ML-r2SCAN meta-GGA predicts that hexagonal KNbY2O6 (P63mc) (temp. 300 K) has an isotopically pure κph of 3.9 W/(m·K).

ML-r2SCAN+rVV10 predicts that monoclinic Sr4Ca3Sc2HgO14 (C2/c) has an isotope-pure κph at room temperature, averaged over directions (BTE, r2SCAN) of 2.48 W/(m·K).